compound & symmetry & system & method & remark & result \\
\hline
ordered Hg$_{0.5}$Zn$_{0.5}$SnP$_2$ & I$\bar{4}$ & antimony dopant on a tin site (Sb$_\text{Sn}$), in the growth that favours it most & ML-r2SCAN with HSE06 band edges & further charges may be stable & formation energy (E$_F$ = E$_g$/2) 0.8 eV \\
Ba2Ge & Pnma & B on Ge's site, in the growth that favours it most & ML-r2SCAN with HSE06 band edges & further charges may be stable & formation energy (E$_F$ = E$_g$/2) 2.2 eV \\
Li$_2$W$_2$O$_7$ & P$\bar{1}$ & niobium dopant on a tungsten site (Nb$_\text{W}$), in the growth that favours it most & ML-r2SCAN with HSE06 band edges & further charges may be stable & formation energy (E$_F$ = E$_g$/2) 1.2 eV \\
YCuSe2 & C2/m & Mg on Cu's site, in the growth that favours it most & ML-r2SCAN with HSE06 band edges & further charges may be stable & formation energy (E$_F$ = E$_g$/2) 1.2 eV \\
Ca$_2$BrClO & P2$_1$ & missing oxygen atom (V$_\text{O}$) & an ML model of the study of a defect (r2SCAN+rVV10, against HSE06's band edges) & further charges may be stable & energy of formation of the defect with the Fermi energy at the gap centre, in the growth limit that favours it -0.2 eV \\
In4Al4SbAs7 & P2 & interstitial H & an ML model of the study of a defect (r2SCAN+rVV10, against HSE06's band edges) & further charges may be stable & energy of formation of the defect with the Fermi energy at the gap centre, in the growth limit that favours it 1.8 eV \\
Ca3W2O9 & R-3c & O vacancy, in the growth that favours it most & ML-r2SCAN with HSE06 band edges & further charges may be stable & formation energy (E$_F$ = E$_g$/2) 0.1 eV \\
Ag$_3$HfF$_7$ & Cm & niobium dopant on a hafnium site (Nb$_\text{Hf}$), in the growth that favours it most & ML-r2SCAN with HSE06 band edges & further charges may be stable & formation energy (E$_F$ = E$_g$/2) 1.3 eV \\
Zn$_3$Se$_2$S & Cc & nitrogen dopant on a selenium site (N$_\text{Se}$), in the growth that favours it most & ML-r2SCAN with HSE06 band edges & further charges may be stable & formation energy (E$_F$ = E$_g$/2) 1.7 eV \\
SbSiS3 & R-3 & Ag on S's site, in the growth that favours it most & ML-r2SCAN+rVV10 with HSE06 band edges & further charges may be stable & formation energy (E$_F$ = E$_g$/2) 1.3 eV \\
Ca3AlP3 & Pnma & Li on Ca's site, in the growth that favours it most & ML-r2SCAN with HSE06 band edges & further charges may be stable & formation energy (E$_F$ = E$_g$/2) 0.8 eV \\
Tl$_3$SbS$_3$ & R3m & germanium dopant on a sulfur site (Ge$_\text{S}$), in the growth that favours it most & ML-r2SCAN+rVV10 with HSE06 band edges & further charges may be stable & formation energy (E$_F$ = E$_g$/2) 1.9 eV \\
Bi$_2$Ti$_2$O$_5$(TiO$_3$)$_2$ & P2$_1$/c & oxygen interstitial (O$_\text{i}$), in the growth that favours it most & ML-r2SCAN with HSE06 band edges & further charges may be stable & formation energy (E$_F$ = E$_g$/2) 2.0 eV \\
BaSnS3 & Pnma & N on S's site, in the growth that favours it most & ML-r2SCAN with HSE06 band edges & further charges may be stable & formation energy (E$_F$ = E$_g$/2) 3.2 eV \\
Bi2Al4O9 & Pbam & N on O's site & an ML model of the study of a defect (r2SCAN, against HSE06's band edges) & further charges may be stable & energy of formation of the defect with the Fermi energy at the gap centre, in the growth limit that favours it 3.6 eV \\
K$_2$NaInP$_2$ & Ibam & indium-on-sodium antisite defect (In$_\text{Na}$), in the growth that favours it most & ML-r2SCAN with HSE06 band edges & further charges may be stable & formation energy (E$_F$ = E$_g$/2) 0.7 eV \\
Sr$_2$Zr$_7$O$_{16}$ & R$\bar{3}$ & nitrogen dopant on an oxygen site (N$_\text{O}$), in the growth that favours it most & ML-r2SCAN with HSE06 band edges & further charges may be stable & formation energy (E$_F$ = E$_g$/2) 1.3 eV \\
CuGaTe$_2$ & I$\bar{4}$2d & fluorine dopant on a tellurium site (F$_\text{Te}$), in the growth that favours it most & ML-r2SCAN+rVV10 with HSE06 band edges & further charges may be stable & formation energy (E$_F$ = E$_g$/2) 2.2 eV \\
CaS & Fm$\bar{3}$m & potassium dopant on a calcium site (K$_\text{Ca}$), in the growth that favours it most & ML-r2SCAN with HSE06 band edges & further charges may be stable & formation energy (E$_F$ = E$_g$/2) 0.1 eV \\
Zn$_2$SiO$_4$ & Pnma & indium dopant on a silicon site (In$_\text{Si}$), in the growth that favours it most & ML-r2SCAN with HSE06 band edges & further charges may be stable & formation energy (E$_F$ = E$_g$/2) 2.8 eV \\
Sr2GaAlSe5 & Cmc21 & F on Se's site, in the growth that favours it most & ML-r2SCAN+rVV10 with HSE06 band edges & further charges may be stable & formation energy (E$_F$ = E$_g$/2) 0.8 eV \\
CdGa$_4$Sb$_4$Se & R3m & magnesium dopant on a gallium site (Mg$_\text{Ga}$), in the growth that favours it most & ML-r2SCAN+rVV10 with HSE06 band edges & further charges may be stable & formation energy (E$_F$ = E$_g$/2) 0.8 eV \\
AlTaO$_4$ & I4$_1$md & titanium dopant on a tantalum site (Ti$_\text{Ta}$), in the growth that favours it most & ML-r2SCAN with HSE06 band edges & further charges may be stable & formation energy (E$_F$ = E$_g$/2) 0.2 eV \\
ordered Mg$_{0.25}$Zn$_{0.75}$Se & P$\bar{4}$3m & chromium dopant on a magnesium site (Cr$_\text{Mg}$) & an ML model of the study of a defect (r2SCAN, against HSE06's band edges) & further charges may be stable & energy of formation of the defect with the Fermi energy at the gap centre, in the growth limit that favours it 0.8 eV \\